A fitted model's guesses for materials that may not exist (not calculations)

[ML-r²SCAN+rVV10] LiMg3Te4 (Cmmm), (130) surface: work function = 5.26 eV
[ML-hybrid DFT (HSE06)] non-crystalline Si0.59Sr0.41OxNy (N/(N+O) = 0.33) (remark: a learned potential made the glass): estimated gap with tail states = 4.02 eV